{"formula": "LaGaTe2", "sg": "Pm", "xc": "ML-r²SCAN+rVV10", "Poisson ratio": 0.234}